Estimates, from a fitted model

For each compound: ML-estimated C_13 [gigapascals]; ML-estimated melting point [K]; ML-estimated atomic volume Ω [Å³]; ML-estimated volume modulus [GPa]
CsAlB3H8N7, 21 770 10.4 32.0
SbO$_6$, 12 487 14.9 20.3
AsNb$_9$, 130 2125 17.7 181
Pd$_5$Si$_3$, 150 1450 14.1 172
Al$_5$Ni$_3$, 71 1578 13.9 135
In$_3$AsP$_4$O$_{16}$, 50 1325 13.0 65
P4mm TiMnCo2O6, 120 1634 10.1 161
MnNi$_2$O$_4$, 140 1765 9.9 175
Tc$_{0.98}$Co$_{0.02}$, 180 2315 14.3 294
Mn$_{15}$C$_{26}$, 70 1588 9.7 140
YB$_{1.25}$Zn$_{0.75}$, 66 1548 15.6 103
Pb$_4$W$_3$O$_{13}$, 44 1308 15.2 58
Ce$_{0.2}$La$_{0.8}$PtCd, 66 1482 23 85
LiTlF$_4$, 39 805 12.0 65
Sc$_{0.4}$Pd$_{0.6}$, 110 1636 16.8 132
Zr$_3$BiPO$_{10}$, 100 1893 12.8 148
Zr2Bi, 68 1923 23 94
ReAs$_2$, 100 1716 16.6 176
Sr$_3$Mn$_2$SO$_9$, 77 1655 12.7 107